ML-r2SCAN gives a neutral Ca-site vacancy in Ca2MgLiCd2As4 [C2/m, #12] (in the calcium-rich limit) a formation energy of 4.54 eV. ML-r2SCAN+rVV10 predicts that a neutral Te-site vacancy in HgCa3Te4 [P-4m2, #115] (in the tellurium-rich limit) has a formation energy of 1.94 eV.